Estimates from a network trained on simulations for possibly hypothetical materials

ML-DFT-r2SCAN run on amorphous Y70B16Co10Ni4 (remark: a learned potential made the glass) finished: mean coordination number = 11.5